Rough figures, taken from calculations and perturbed at random

| compound | symmetry | case | method | hopping barrier for long-range diffusion (along [0 1 0]) [eV] |
|---|---|---|---|---|
| Ga2O3 | C2/m | interstitial Au diffusion, β-phase, charge +1 | approximate r2SCAN | 0.58 |